Mo2 S4 Se2 W1 (space group P3m1, no. 156) by ML-r2SCAN+rVV10 shifted to the HSE06 gap => direct absorption edge (α = 10 μm⁻¹) 2.08 eV
Ba2 Ir1 Mg1 O6 (space group Fm-3m, no. 225) by ML-r2SCAN shifted to the HSE06 gap => direct absorption edge (α = 10 μm⁻¹) 2.29 eV
Cl1 H8 O1 Rh1 Si6 (space group Cc, no. 9) by ML-r2SCAN+rVV10 shifted to the HSE06 gap => direct absorption edge (α = 10 μm⁻¹) 3.41 eV
F5 Fr2 Y1 (space group P4/mmm, no. 123) by ML-r2SCAN+rVV10 shifted to the HSE06 gap => direct absorption edge (α = 10 μm⁻¹) 8.77 eV
Ba2IrO5 (space group Pnma) by ML-r2SCAN shifted to the HSE06 gap => direct absorption edge (α = 10 μm⁻¹) 2.33 eV
Al1 Ba2 Li2 O6 Tl1 (space group P2/m, no. 10) by ML-r2SCAN shifted to the HSE06 gap => direct absorption edge (α = 10 μm⁻¹) 4.03 eV
F1 N1 Ti1 (space group R-3m, no. 166) by ML-r2SCAN shifted to the HSE06 gap => direct absorption edge (α = 10 μm⁻¹) 2.91 eV
As2 Cd1 Mg1 Na2 (space group P-4m2, no. 115) by ML-r2SCAN shifted to the HSE06 gap => direct absorption edge (α = 10 μm⁻¹) 2.44 eV